Estimates, from a fitted model

# ML-estimated electron affinity [eV]
Se0.8Te0.2 4.51
CH6NSiF3 (#221) 1.11
PSb0.1275As0.0225 4.39
ZrH6CBr3N 3.43
Ca2RbBr5 (#14) 1.29
Ca3Ga2N4 1.40
Al0.67S1.94O0.06 3.86
Zn1.56Sn0.44N2 4.18
SnN2H5CCl3 3.41
Zn0.5Sn1.5N2 4.19
Ir0.536Pd0.134S2 5.01
C2Cl3GaGeH6 2.21
ZrBa4As4 2.14
Sn0.92H6Pb0.08CBr3N 3.84
TlSbSeS 3.87
Co2O3 4.36